Formula & Method & Segregation free energy at grain boundaries (ΔF$_{seg}$) [eV] \\
\hline
Ti alloyed with Pb (T = 800 K) & ML-r2SCAN meta-GGA & -0.34 \\
Ni alloyed with Hg (T = 900 K) & ML-r2SCAN meta-GGA & -0.78 \\